Surrogate-model predictions

tetragonal Ga₂AsP(001) [zincblende (100)]/tetragonal BaTiO₃(100) / ML-predicted r²SCAN+rVV10 / interfacial work of separation: 1.4 J/m²